Neural-network predictions (not simulated directly)

With ML-r2SCAN, we obtain for Hf5Si3 on diamond(111) an interface energy of 3.15 J/m². With ML-r2SCAN, we obtain for the Si(110)/Be5Au interface an interface energy of 0.93 J/m².